Machine-learning estimates for real and hypothetical materials.

When Rb2HgH4 (P21/m) is calculated with ML-HSE06, the predicted VBM–CBM gap is 4.11 eV.

We ran ML-HSE06 on Rb2PaTa2As6 (C2/m) and found that its predicted VBM–CBM gap is 0.00 eV.

We ran ML-HSE06 on CsSc2TeP5O19 (C2/c) and found that its predicted VBM–CBM gap is 4.98 eV.

We ran ML-HSE06 on LiCo4InO8 (P1) and found that its predicted VBM–CBM gap is 3.39 eV.

When AgBe2AlTe4 (I-42m) is calculated with ML-HSE06, the predicted VBM–CBM gap is 2.38 eV.

We ran ML-HSE06 on InTaF3 (R-3) and found that its predicted VBM–CBM gap is 0.40 eV.

We ran ML-HSE06 on NaTlMnF6 (P-31c) and found that its predicted VBM–CBM gap is 2.42 eV.

We ran ML-HSE06 on Na3SiTe3 (P21/c) and found that its predicted VBM–CBM gap is 2.68 eV.

When Ca2V5MoO11 (P2) is calculated with ML-GW (G0W0 from r2SCAN), the predicted VBM–CBM gap is 0.77 eV.

We ran ML-HSE06 on Ho3Cu4Sn4 (C2/m) (remark: 4f levels left out) and found that its predicted VBM–CBM gap is 0.00 eV.

When Hf8Ge3Mo3N8 (P1) is calculated with ML-HSE06, the predicted VBM–CBM gap is 0.00 eV.

We ran ML-HSE06 on Rb2TlLaCl6 (P21/c) and found that its predicted VBM–CBM gap is 5.38 eV.

We ran ML-HSE06+D3 on Ta3SeI7 (P63mc) and found that its predicted VBM–CBM gap is 1.33 eV.

When CdAu2F8 (P4/mcc) is calculated with ML-HSE06, the predicted VBM–CBM gap is 3.99 eV.

When Sc2Re2MoWO16 (P-1) is calculated with ML-GW (G0W0 from r2SCAN), the predicted VBM–CBM gap is 5.28 eV.

We ran ML-G0W0 with spin-orbit coupling on Zn2Si2SbP3 (C2) and found that its predicted VBM–CBM gap is 1.64 eV.

When Sn7Ga16PoTe16Se16 (P2) is calculated with ML-HSEsol, the predicted VBM–CBM gap is 1.33 eV.

When SrBiGaO4 (P4122) is calculated with ML-G0W0 with spin-orbit coupling, the predicted VBM–CBM gap is 3.98 eV.

When Ag3AlF6 (P21/c) is calculated with ML-HSE06, the predicted VBM–CBM gap is 3.30 eV.

We ran ML-HSE06 on Ga8SiGe3Se3S (P-4m2) and found that its predicted VBM–CBM gap is 1.08 eV.

When In4SiS4 (Cc) is calculated with ML-HSE06, the predicted VBM–CBM gap is 1.34 eV.

When NiSe2O6Cl2 (P-3) is calculated with ML-GW (G0W0 from r2SCAN), the predicted VBM–CBM gap is 4.90 eV.

We ran ML-HSE06 on CuGa2RhS5 (R3m) and found that its predicted VBM–CBM gap is 0.97 eV.

We ran ML-GW (G0W0 from HSE06) on Ca15Sn(CN2)16 (R3m) and found that its predicted VBM–CBM gap is 5.52 eV.

When Pt2ZrSe4 (P63/mmc) is calculated with ML-HSE06, the predicted VBM–CBM gap is 0.00 eV.

We ran ML-HSE06 on Ba3Rh2HfO9 (P-3m1) and found that its predicted VBM–CBM gap is 0.00 eV.

We ran ML-HSE06 on MgIrNbO6 (P42nm) and found that its predicted VBM–CBM gap is 1.58 eV.

We ran ML-HSE06 on SrNb2Te4 (Pbcm) and found that its predicted VBM–CBM gap is 0.76 eV.

We ran ML-DD-r2SCANH with spin-orbit coupling on In2WN4 (I-4) and found that its predicted VBM–CBM gap is 2.67 eV.

When cubic double perovskite Sr2AlNbO6 is calculated with ML-DD-r2SCANH with spin-orbit coupling, the predicted VBM–CBM gap is 5.46 eV.

When C24H44N2O4 (P-1) is calculated with ML-HSE06, the predicted VBM–CBM gap is 4.93 eV.

When Hf2Mg4Mn3SbBr8 (P1) is calculated with ML-HSE06, the predicted VBM–CBM gap is 1.08 eV.